Surrogate-model predictions

Compound & Functional & Remark & Work of separation [J m-2] \\
\hline
Mo(110) on O-ended PtCoO2(0001) (delafossite structure) & surrogate r²SCAN+rVV10 & this method has passed no lab check, and failed one on pairs that react & 4.3 \\
LaMg(100) (Pm-3m) deposited on La4Ti3O12(0001) (R-3) & surrogate r²SCAN+rVV10 & this method failed a lab check: work of separation & 1.5 \\